Estimates, from a fitted model

# ML-estimated band gap [eV]; ML-estimated mean atomic volume [Å³ per atom]
Cs0.05Rb0.95S3YbZn 2.6 24.9
LiHoSe2 2.8 23.1
K1.94Cs0.06PdI6 1.1 38.2
PbS1.9O0.1 1.2 23.8
Li2CsSb 1.4 30.4
Ti0.99Ho0.01O2 3.2 10.73
BeSiAs2 1.7 18.75
La2MnBa0.03Ni0.97O6 1.4 11.69